monoclinic Nb3Ru2Se2O3 (Pm), (310) face | ML-DFT (PBEsol) | γ_surf: 1.08 J/m2
SrTiO3/PbTixGe1−xO3 (x = 0.25) heterojunction, pseudomorphic on BaSn0.25Ti0.75O3(001) | an ML model of a dielectric-dependent hybrid + spin-orbit coupling (remark: this method failed a lab check) | valence band offset Ev(first layer) − Ev(second layer): -0.66 eV